Estimates, from a fitted model

Columns: ML-estimated elastic constant C12 [GPa]; ML-estimated formation energy [eV/atom]
K1.02Bi0.98O3, 54 -1.31
RbKBr2 (space group Fm-3m), 5.9 -2.03
Ti5Cd3, 57 -0.08
Nb0.11Mo0.89, 160 -0.06
Cs0.4Rb0.6Br, 6.6 -2.06
NaPrCl4, 20 -2.52
GaSi2AsO8, 22 -2.43
Mg2Nb, 45 0.02